Surrogate-model predictions for possibly hypothetical materials (not calculations)

With ML-DFT-r2SCAN, we obtain for amorphous La2O3–Bi2O3–BaO (70 mol% La2O3, 11.8 mol% Bi2O3, 18.2 mol% BaO) (remark: a learned potential made the glass) a static dielectric constant of 24. Calculations on Sr at infinite dilution in fcc Pt with ML-DFT-r2SCAN yield a dissolution energy from the elemental solute of -0.4 eV.